A machine-learned model estimated all of the following values to approximate the stated functional; they are not calculations or measurements. Some random noise has been added.

As for Sb on O's site next to interstitial W in rhombohedral LaAlO3 (R-3c), the binding energy (positive if they attract) (between neutral defects) with ML-HSE06 comes out at 4.5 eV.
With exchange and correlation described by ML-HSE06, the complex binding energy for neutral pair from neutral constituents (isolated defects minus complex) for C on In's site next to interstitial F in bixbyite In2O3 (Ia-3) is about 1.8 eV.
Method: ML-HSE06; property: pair binding energy (neutral defects, energy released on pairing); structure: H on O's site next to Sb on O's site in HfSiO4 (I41/amd); value: about 0.3 eV.
Here the binding energy of the complex for neutral defects (energy released on pairing) for the Cu-Ru pair (Cu<sub>i</sub>–Ru<sub>B</sub>) in cubic BAs (No. 216) is given by ML-HSE06 as 1.6 eV.
Method: ML-HSE06; property: binding energy (positive if they attract) (between neutral defects); structure: Cu on Ge's site next to Se on O's site in alpha-quartz GeO2 (P3121); value: 2.22 eV.
Applied to a vacancy of F next to O on F's site in CaF2 (Fm-3m), ML-HSE06 gives the binding energy (neutral pair from neutral constituents, isolated defects minus complex) as 3.0 eV.
ML-HSE06 predicts the E_bind (neutral defects, positive if bound) for a chlorine interstitial defect neighboring a manganese interstitial defect in zircon (ZrSiO₄) to be about 4.87 eV.
